Estimates, from a fitted model

# ML-estimated melting temperature [K]; ML-estimated bulk modulus [GPa]; ML-estimated Debye θ [K]
C₂H₅Br | 217 7.6 203
CeK₈O₆ | 1195 42.0 322
WFe₂Yb₆O₁₃ | 2074 154 375
K2SeI6 (Fm-3m) | 678 14.4 114
Sr2AgSbTe5 | 1068 36.7 172
ZnSn₂Cl₆ (P2₁/c) | 482 18.8 167
Tm5In3 | 1587 63 191
Sr₃O₂ | 1595 45.5 259
Tl3CdSbBr8 | 651 18.8 122
MgB₂O₄ (Fd-3m) | 1733 186 934
ReFe₈ | 1655 173 430
Nd₂Gd | 1294 34.3 165
NiHg₂ | 818 85 178
Zn₂Zr₃ | 1420 101 304
La2.52Ca0.48Te4 | 1809 54 205
Cr₃.₆₄Pt₀.₃₆ | 1883 194 491
KH₃O₂ | 523 21.4 348
GaRh₂Gd₆ | 1213 58 178
SbS | 866 26.8 202
Te₃Y₂ | 1798 39.1 207
SrAlBr5 | 650 16.3 152
PbRuF₆ | 756 33.9 228
Tm26Os8In9 (P4/mbm) | 1576 84 212
PrK₃Br₆ | 914 14.1 145